Approximate values from a learned model for real and hypothetical materials (not first-principles results):

compound & method & remark & metal gate effective work function [eV] \\
\hline
Zr₃Sn deposited on amorphous SiO₂ & ML-r2SCAN & a learned potential made the glass; this method failed a lab check & 3.95 \\
PdTi deposited on amorphous SiO₂ & ML-r2SCAN & a learned potential made the glass; this method failed a lab check & 4.10 \\
crystalline TiHfN₂ deposited on amorphous HfO₂ & ML-r2SCAN & a learned potential made the glass; this method failed a lab check & 3.53 \\
crystalline W₃Ru deposited on amorphous Al₂O₃, interfacial oxygen 4.5 nm⁻² & ML-r2SCAN & a learned potential made the glass; this method failed a lab check & 4.72 \\
Sn₃Be deposited on amorphous HfSiO₄ & ML-r2SCAN & a learned potential made the glass; this method failed a lab check & 4.17 \\
largely disordered Y₃Pt deposited on amorphous HfO₂ & ML-r2SCAN & a learned potential made the glass; this method failed a lab check & 3.34 \\
FeAg deposited on amorphous HfO₂ & ML-r2SCAN & a learned potential made the glass; this method failed a lab check & 4.00 \\
PtTi on amorphous HfO2 with 4.5 O/nm² between them & ML-r2SCAN & a learned potential made the glass; this method failed a lab check & 4.11 \\